Si-S-As glass (21 at.% S and 3 at.% As, balance Si) | an ML model of a learned potential | density (d) 3.01 g/cm³
amorphous Ga59Sr25Ta16 oxynitride with 35% N | an ML model of a learned potential | density (d) 5.09 g/cm³
Se-S-Sb-Ge glass (22 at.% S, 20 at.% Sb and 6 at.% Ge, balance Se) | an ML model of a learned potential | density (d) 4.33 g/cm³
Al29.4Si8.3Ti3.7O39.9N18.8 glass | an ML model of a learned potential | density (d) 3.00 g/cm³
amorphous Mg48Al26Si26 oxide | an ML model of a learned potential | density (d) 2.75 g/cm³
Se-S glass (9 at.% S, balance Se) | an ML model of a learned potential | density (d) 3.88 g/cm³
Ga-Mg-Al-O glass (cation ratio Ga:Mg:Al = 53:29:18) | an ML model of a learned potential | density (d) 3.68 g/cm³
Se-As-Ga glass (24 at.% As and 6 at.% Ga, balance Se) | an ML model of a learned potential | density (d) 4.29 g/cm³
Te-Se-Ga-Ni glass (33 at.% Se, 21 at.% Ga and 5 at.% Ni, balance Te) | an ML model of a learned potential | density (d) 5.05 g/cm³
Te-Ge glass (46 at.% Ge, balance Te) | an ML model of a learned potential | density (d) 5.47 g/cm³
La-Al-Si-O glass (cation ratio La:Al:Si = 60:34:6) | an ML model of a learned potential | density (d) 5.08 g/cm³
Y15Ge14.2Al9.2O54.7N6.8 glass | an ML model of a learned potential | density (d) 4.29 g/cm³
Y-La-Si-O glass (cation ratio Y:La:Si = 68:23:9) | an ML model of a learned potential | density (d) 5.08 g/cm³
amorphous Sb10Te82S8 | an ML model of a learned potential | density (d) 5.76 g/cm³
amorphous Mg43Si34Sr23 oxynitride with 10% N | an ML model of a learned potential | density (d) 3.28 g/cm³
Si-Ti-O glass (cation ratio Si:Ti = 96:4) | an ML model of a learned potential | density (d) 2.17 g/cm³
S-Si glass (21 at.% Si, balance S) | an ML model of a learned potential | density (d) 1.79 g/cm³
Se-Ge-S glass (32 at.% Ge and 32 at.% S, balance Se) | an ML model of a learned potential | density (d) 3.24 g/cm³
GeSe3S glass | an ML model of a learned potential | density (d) 3.55 g/cm³
Si24.8Al13.9O42.9N18.4 glass | an ML model of a learned potential | density (d) 2.69 g/cm³
Ge-S-Ga-Sb glass (29 at.% S, 13 at.% Ga and 4 at.% Sb, balance Ge) | an ML model of a learned potential | density (d) 4.32 g/cm³
amorphous Si61La39 oxynitride with 25% N | an ML model of a learned potential | density (d) 4.34 g/cm³
Se-Te-As-Sb glass (23 at.% Te, 14 at.% As and 13 at.% Sb, balance Se) | an ML model of a learned potential | density (d) 4.97 g/cm³
amorphous Ge14As20Si12Se54 | an ML model of a learned potential | density (d) 3.87 g/cm³